Estimated by a model fitted to DFT

According to estimated r2SCAN+rVV10, MoSi2 (101)/InVO4 (010) (remark: this method failed a lab check: work of separation) has a work of separation (WoS) of 1.72 J m⁻².

At the estimated r2SCAN+rVV10 level, Ca2AsI (10-14)/tetragonal PbTiO3 (100) shows a work of separation (WoS) of 1.03 J m⁻².

At the estimated r2SCAN+rVV10 level, Rh (100)/MoO3 (100) (remark: this method failed a lab check: work of separation) shows a work of separation (WoS) of 1.3 J m⁻².

At the estimated r2SCAN+rVV10 level, Zn (0001)/Cu2CdSiTe4 (103) (remark: this method failed a lab check: work of separation) shows a work of separation (WoS) of 0.65 J m⁻².

According to estimated r2SCAN+rVV10, AlInN2 (010) [wurtzite (10-10)]/YScO3 (110) has a work of separation (WoS) of 1.67 J m⁻².

According to estimated r2SCAN+rVV10, the Fe (110)/PtSi (011) interface (remark: this method has passed no lab check, and failed one on pairs that react) has an interfacial cleavage energy of 3.36 J m⁻².

According to estimated r2SCAN+rVV10, MgSiAs2 (101)/AuBr (001) has a work of separation (WoS) of 0.26 J m⁻².

According to estimated r2SCAN+rVV10, V2AlC (0001)/BeSe (100) (remark: this method failed a lab check: work of separation) has a work of separation (WoS) of 2.1 J m⁻².

According to estimated r2SCAN+rVV10, HfB12 (100)/AgYTe2 (001) (remark: this method failed a lab check: work of separation) has a work of separation (WoS) of 1.38 J m⁻².

At the estimated r2SCAN+rVV10 level, hexagonal NbN (10-10)/Mo2GaC (10-12) shows a work of separation (WoS) of 2.67 J m⁻².

According to estimated r2SCAN+rVV10, CaF2 (111)/GeSe (100) has a work of separation (WoS) of 0.29 J m⁻².

According to estimated r2SCAN+rVV10, FePt (101)/ZnAs (010) (remark: this method failed a lab check: work of separation) has a work of separation (WoS) of 1.93 J m⁻².

According to estimated r2SCAN+rVV10, HfSi2 (010)/In (001) has a work of separation (WoS) of 2.02 J m⁻².

According to estimated r2SCAN+rVV10, TiSi2 (010) (Cmcm)/TlBiS2 (10-14) (remark: this method failed a lab check: work of separation) has a work of separation (WoS) of 1.79 J m⁻².

At the estimated r2SCAN+rVV10 level, Ca(111) on ScN(001) (rock salt structure) (remark: this method failed its lab check) shows an interfacial cleavage energy of 0.96 J m⁻².

At the estimated r2SCAN+rVV10 level, Hf2Ge (211)/MgB2 (0001) shows a work of separation (WoS) of 5.32 J m⁻².

At the estimated r2SCAN+rVV10 level, the Ba (110)/HfC (110) interface (remark: this method has passed no lab check, and failed one on pairs that react) shows an interfacial cleavage energy of 2.29 J m⁻².

At the estimated r2SCAN+rVV10 level, P-3m1 La2O3(0001) on P-31m CaSb2O6(10-11) shows a work of separation (WoS) of 1.61 J m⁻².

At the estimated r2SCAN+rVV10 level, the NiAl (110)/TaN-terminated Ta2N (11−21) interface (remark: this method has passed no lab check, and failed one on pairs that react) shows an interfacial cleavage energy of 3.42 J m⁻².

According to estimated r2SCAN+rVV10, P63/mmc Er(10-10) on I4/mcm Mo5Si3(101) has a work of separation (WoS) of 3.5 J m⁻².

At the estimated r2SCAN+rVV10 level, the Pt (001)/polar orthorhombic hafnia-type HfO2 (110) interface (remark: this method failed a lab check: a work of adhesion's change between two substrates) shows an interfacial cleavage energy of 1.79 J m⁻².

At the estimated r2SCAN+rVV10 level, C2/m TiO(201) on R-3m PtCoO2(01-12) shows a work of separation (WoS) of 3 J m⁻².

According to estimated r2SCAN+rVV10, BaNbO3 (110)/LiC (101) (remark: this method failed a lab check: work of separation) has a work of separation (WoS) of 1.29 J m⁻².

At the estimated r2SCAN+rVV10 level, TiIr3 (100)/RuB2 (110) shows a work of separation (WoS) of 5.25 J m⁻².

At the estimated r2SCAN+rVV10 level, ZrPtGe (001)/HfRu (100) shows a work of separation (WoS) of 4.45 J m⁻².

According to estimated r2SCAN+rVV10, Fm-3m RbI(110) on P2/c GdTaO4(001) has a work of separation (WoS) of 0.35 J m⁻².

At the estimated r2SCAN+rVV10 level, Mn2Au (110)/Ta (110) shows a work of separation (WoS) of 3.87 J m⁻².

According to estimated r2SCAN+rVV10, R-3m NaHoS2(10-14) on P41212 SiO2(001) has a work of separation (WoS) of 1.21 J m⁻².

According to estimated r2SCAN+rVV10, Fm-3m VH2(111) on Im-3m Na(110) has a work of separation (WoS) of 0.89 J m⁻².

At the estimated r2SCAN+rVV10 level, IrGe4 (0001)/6H SiC (0001)A (remark: this method failed a lab check: work of separation) shows a work of separation (WoS) of 4.32 J m⁻².

According to estimated r2SCAN+rVV10, Pm-3m AuZn(100) on I-42d SiO2(001) (remark: this method failed a lab check: work of separation) has a work of separation (WoS) of 1.8 J m⁻².

According to estimated r2SCAN+rVV10, LiZnP (110)/PbS (100) has a work of separation (WoS) of 0.49 J m⁻².